Estimated by a model fitted to DFT

We ran ML-predicted r2SCAN+rVV10 on the Ce (001)–tungsten carbide-structured MoC (10−10) interface (remark: this method has passed no lab check, and failed one on pairs that react) and found that its work of separation is 4.19 J/m².
When an YNi2 (100)/Au (111) junction is calculated with ML-predicted r2SCAN+rVV10, the work of separation is 3.06 J/m².
We ran ML-predicted r2SCAN+rVV10 on a Mo2B (001)/Rh (100) junction and found that its work of separation is 6.28 J/m².
We ran ML-predicted r2SCAN+rVV10 on a TiN (100)/Tb (10-10) junction and found that its work of separation is 2.27 J/m².
We ran ML-predicted r2SCAN+rVV10 on an YCo5 (10-10)/Re (0001) junction and found that its work of separation is 4.38 J/m².
When a ZrSi2 (001)/Cu (110) junction is calculated with ML-predicted r2SCAN+rVV10, the work of separation is 3 J/m².
We ran ML-predicted r2SCAN+rVV10 on Pm-3m CuAu3(100) on Fm-3m PbF2(110) (remark: this method failed a lab check: work of separation) and found that its work of separation is 0.62 J/m².
When Pm-3m NdB6(111) on R-3m B13C2(01-12) is calculated with ML-predicted r2SCAN+rVV10, the work of separation is 2.95 J/m².
When an Ir (100)/TiGe2 (010) junction is calculated with ML-predicted r2SCAN+rVV10, the work of separation is 4.57 J/m².
When a Ta2Ni (110)/TeO2 (101) junction is calculated with ML-predicted r2SCAN+rVV10 (remark: this method failed a lab check: work of separation), the work of separation is 4.93 J/m².
We ran ML-predicted r2SCAN+rVV10 on a TaNi2 (110)/PbI2 (0001) [4H polytype] junction (remark: this method failed a lab check: work of separation) and found that its work of separation is 0.7 J/m².
We ran ML-predicted r2SCAN+rVV10 on a BaAg2 (011)/Fe3O4 (111) junction and found that its work of separation is 1.48 J/m².